These calculated values have been blurred a little, so none is exact

When a nearest-neighbor pair of a V_Zn vacancy and a S_O substitution in wurtzite ZnO is calculated with approximate HSE06 (remark: S_O–v_Zn(+4) can rearrange into a lower defect; S_O–v_Zn(+4) may not be converged; S_O–v_Zn can rearrange into a lower defect; the host may rearrange around S_O(+2)), the binding energy (Fermi level at the valence band's top) is 5.45 eV.
We ran approximate HSE06 on an empty Hf lattice site immediately neighbouring Ti occupying one Hf site in polar orthorhombic HfO2 (remark: Ti_Hf–v_Hf(-4) may not be converged; Ti_Hf–v_Hf can rearrange into a lower defect) and found that its transition level below conduction band (-2/-4) is 4.33 eV.
When the P_C substitutional defect adjacent to a single N interstitial in 4H-SiC is calculated with approximate HSE06 (remark: N_i can rearrange into a lower defect), the fixed-charge binding energy (q = 0) is 0.79 eV.
When gallium substituting for arsenic beside boron replacing a gallium atom in zinc-blende GaAs in F-43m is calculated with approximate HSE06 (remark: B_Ga–Ga_As(-2) can rearrange into a lower defect; B_Ga–Ga_As can rearrange into a lower defect), the (-1/-2) level measured from the valence band maximum is 0.69 eV.
We ran approximate HSE06 on a nearest-neighbor pair of a Mg atom occupying an Al site and a Li atom occupying an Al site in wurtzite AlN and found that its thermodynamic charge transition level (+1/0) from the valence band is 0.4 eV.
When interstitially diffusing Cl [-1] in CdTe in F-43m (zinc-blende) is calculated with approximate r2SCAN, the migration barrier (in all three dimensions) is 0.79 eV.
We ran approximate HSE06 on a nearest-neighbor pair of sulfur in place of one phosphorus atom and an O_P substitution in zinc-blende GaP in F-43m (remark: the host may rearrange around O_P–S_P(0)) and found that its energy gain upon O_P(-1) + S_P(+1) → O_P–S_P(0) is 0.96 eV.
When a complex of a C_N substitution and a H_i interstitial in β-Si3N4 is calculated with approximate HSE06, the complex binding energy with E_F at the valence band's top is -0.79 eV.
When the Se_Si-Te_Si pair in silicon is calculated with approximate HSE06, the energy lowering upon pairing, Se_Si(+1) + Te_Si(+1) → Se_Si–Te_Si(+2) is 1.57 eV.
When a complex of interstitial O and the Hf-on-Al substitution at nearest-neighbour separation in α-Al2O3 is calculated with approximate HSE06 (remark: the host may rearrange around Hf_Al–O_i(-2); the host may rearrange around Hf_Al–O_i(-3); at or just beyond a band edge in HSE06), the distance of the -2/-3 level below the conduction band is -0.01 eV.
We ran approximate r2SCAN on substitutional P on the As sublattice diffusing with a As vacancy, q = +1 in In0.5Ga0.5As, with In and Ga in alternate (001) planes (the real alloy is mostly random) and found that its activation energy for migration (within the (0 0 1) plane) is 2.37 eV.
When the Mg_Zn-W_In pair in InGaZnO4 in P2/m (an ordered alloy) is calculated with approximate HSE06, the binding energy (positive if they attract) (Mg_Zn(0) + W_In(+2) → Mg_Zn–W_In(+2)) is 0.18 eV.
When a complex of a Nb_Mo substitution and a P_S substitution in bulk 2H-MoS2 is calculated with approximate HSE06, the -1/-2 ionization level above the VBM is 0.3 eV.
We ran approximate r2SCAN on the Ga interstitial carrying total charge +1 in SiGe in F-43m (ordered zinc-blende) and found that its rate-limiting migration barrier (in all three dimensions) is 1.12 eV.
When a vacancy of O next to interstitial H in orthorhombic Si2N2O is calculated with approximate HSE06 (remark: the host may rearrange around v_O–H_i(-3); at or just beyond a band edge in HSE06), the depth of the -2/-3 level below the CBM is -0.39 eV.
We ran approximate HSE06 on a Cl_O substitution next to La replacing a Zr atom in monoclinic ZrO2 in P21/c and found that its binding energy for Cl_O(+1) + La_Zr(-1) → Cl_O–La_Zr(0) is 0.82 eV.
We ran approximate HSE06 on the first-neighbour pair formed by substitutional C on the O site and substitutional W on the In site in c-In2O3 (remark: the host may rearrange around C_O–W_In(+8); C_O–W_In(+8) may not be converged; C_O–W_In(+7) has rearranged away from the named sites; the host may rearrange around C_O–W_In(+7); C_O–W_In(+7) may not be converged; a level of C_O–W_In may be missing) and found that its +8/+7 level, VBM-referenced is 0.51 eV.
When interstitially diffusing Cl in charge state -1 in LaAlO3 in R-3c (rhombohedral) is calculated with approximate HSE06 (remark: The lowest form's or the saddle's largest moves, in the smaller cell and then in HSE06, add up to over 0.8 Å, so HSE06's value is less sure), the hopping barrier for long-range diffusion (in all three dimensions) is 1.13 eV.
When substitutional W on the Hf sublattice next to interstitial H in HfZrO4 in Pc (an ordered alloy) is calculated with approximate HSE06 (remark: some electrons of W_Hf–H_i(-3) may be the host's own; some electrons of W_Hf–H_i(-5) may be the host's own; W_Hf–H_i(-5) may not be converged; the host may rearrange around W_Hf–H_i(-5)), the position of the -3/-5 level above the VBM is 5.32 eV.
We ran approximate HSE06 on the C_Si-Ge_Si pair in α-quartz SiO2 and found that its ε(+1/0) referenced to the valence band edge is 1.09 eV.
We ran approximate r2SCAN on O-site S with an adjacent O vacancy with charge +2 in anatase TiO2 and found that its rate-limiting migration barrier (in all three dimensions) is 2.4 eV.
When Ca_i [+2] in rhombohedral YOF is calculated with approximate r2SCAN (remark: In r2SCAN the search met a form with two or more host atoms on other elements' sites, 2.2 eV under the path's top), the migration barrier (in all three dimensions) is 3.75 eV.
We ran approximate HSE06 on the 1NN complex of P occupying one In site with P substituting for In in cubic InP in F-43m (remark: at or just beyond a band edge in HSE06) and found that its E(+3/+2) − E_VBM is -0.77 eV.
When a nearest-neighbor pair of arsenic substituting for nitrogen and substitutional arsenic on the nitrogen sublattice in wurtzite GaN is calculated with approximate HSE06, the transition level above valence band (+1/0) is 1.36 eV.
When a complex of Al on the Ge site and a F atom occupying an O site in hexagonal GeO2 is calculated with approximate HSE06 (remark: Al_Ge–F_O(-2) is lower with its parts further apart), the binding energy (Fermi level at the conduction band's bottom) is -1.22 eV.
We ran approximate HSE06 on In on the Ga sublattice in the first coordination shell of the V_Ga defect in monoclinic Ga2O3 (remark: In_Ga–v_Ga can rearrange into a lower defect) and found that its ε(-1/-2) referenced to the valence band edge is 2.28 eV.
When helium migration by the interstitial mechanism in WSe2 in P63/mmc (bulk 2H, charge 0) is calculated with approximate r2SCAN, the migration barrier (within the (0 0 1) plane) is 1.01 eV.
We ran approximate HSE06 on the F_O-F_O complex in C-type Y2O3 and found that its binding energy of the -1 complex is 0.41 eV.
When diffusing C interstitials, q = -2 in zinc-blende ZnTe is calculated with approximate HSE06, the diffusion barrier (in all three dimensions) is 1.31 eV.
When the nearest-neighbour pair of the O monovacancy and Zn substituting for Sn in rutile SnO2 in P42/mnm is calculated with approximate HSE06, the fixed-charge binding energy (q = 0) is 2.49 eV.
When a B vacancy next to a missing N atom in bulk hexagonal BN is calculated with approximate HSE06 (remark: the host may rearrange around v_B–v_N(+1)), the transition level above valence band (+1/0) is -0.03 eV.
We ran approximate HSE06 on O at a S site next to O on the S site in 2H-WS2 in P63/mmc and found that its binding energy (Fermi level at the valence band's top) is 0.36 eV.